| formula | method | interface energy [J/m²] |
|---|---|---|
| AlAs (001) covered by HfSn | ML-r2SCAN meta-GGA | 0.55 |
| InGaAs<sub>2</sub> (110) covered by VIr | ML-r2SCAN meta-GGA | 1.14 |
| Fe3Si on AlSb(110) | ML-r2SCAN meta-GGA | 2.09 |
| Si (110) covered by CuZn | ML-r2SCAN meta-GGA | 1.02 |